Crystal & Symmetry & Functional & ρλ along the worst axis [×10⁻¹⁶ Ω m²] \\
\hline
YMg8Ir4 & I4/mmm & ML-DFT-r2SCAN & 22 \\
Au2TcTl5 & P21/m, No. 11 & ML-DFT-r2SCAN & 38 \\
P2Ti5 & C2/m, No. 12 & ML-DFT-r2SCAN & 30 \\
Al5Sn & Cmmm, No. 65 & ML-DFT-r2SCAN & 7 \\
AlBa2Ru2 & C2/m, No. 12 & ML-DFT-r2SCAN & 75 \\
Pd6CuSi5 & Cmmm & ML-DFT-r2SCAN & 18 \\
Ge3Ni4P4TiZr4 & Cmmm, No. 65 & ML-DFT-r2SCAN & 39 \\
Au3Sc4Sn & Pmmm, No. 47 & ML-DFT-r2SCAN & 19 \\